Neural-network predictions for possibly hypothetical materials.

Crystal  Symmetry  System  Method  Remark  Result
Pd (111)/InGaZnO₄ (112̄0)  -  -  ML-r2SCAN+rVV10 with HSE06 band edges  this method failed a lab check  electron barrier 0.70 eV
AlAs0.5625P0.4375/In0.75Al0.25P on GaAs(001)  -  -  ML-HSE06 with spin–orbit coupling  this method failed a lab check  hole barrier from the first layer into the second -0.17 eV
Ba₂Mg₂Fe₂Cl₂O₅  P4bm, No. 100  -  ML-r2SCAN+U  -  mean linear thermal expansion at 300 K 14.3 ppm/K
Ta₂AgS₄ bilayer  -  -  ML-r2SCAN+rVV10  this method failed a lab check  work of separation 0.404 J/m²
calcium indium sulfide  Cccm, No. 66  Fe_In defect  ML-DFT-HSE06  further charges may be stable  transition level above valence band (0/-1) 1.67 eV
Ag₄Mo₂S₃  P4₂/mmc, No. 131  -  ML-DFT-r2SCAN  -  predicted band gap 0.00 eV
Al-terminated Ti₃AlC₂ (0001) covered by Pd (111)  -  -  ML-r2SCAN+rVV10  this method failed a lab check  work of separation 4.60 J/m²
Fr₃ScF₆  Fm3̄m, No. 225  -  ML-DFT-r2SCAN  -  bulk modulus 31.6 GPa